Estimates, from a fitted model

ML-estimated mean atomic volume [Å^3]:
KLaP₂H₄CO₇, 12.2
Eu₂W₃Ir, 20
Ce₂Te₄.₉₈Se₀.₀₂, 31
TiI₄O₁₂, 14.6
Ti₀.₉Zr₀.₁Pt (#221), 16.1
Rb3PrI6, 48
Ba₄Al₂₃Rh₆, 19.4
C₄CuFH₈OW, 9.6